Estimated by a model fitted to DFT

tetragonal Hf$_3$Si$_2$(100) on a tetragonal Fe$_2$B(001) substrate was studied in ML-predicted r²SCAN+rVV10, where its work of separation (WoS) equals 4.26 J/m2.

cubic V$_3$Si(111) on a cubic RuSi(100) substrate was studied in ML-predicted r²SCAN+rVV10 (remark: this method failed a lab check: work of separation), where its work of separation (WoS) equals 4.32 J/m2.

monoclinic MoO$_2$(010) on an ilmenite-type CaSnO$_3$(0001) substrate was studied in ML-predicted r²SCAN+rVV10 (remark: this method failed a lab check: work of separation), where its work of separation (WoS) equals 0.9 J/m2.

cubic LaTe(100) on a cubic FeNi$_3$(100) substrate was studied in ML-predicted r²SCAN+rVV10, where its work of separation (WoS) equals 2.15 J/m2.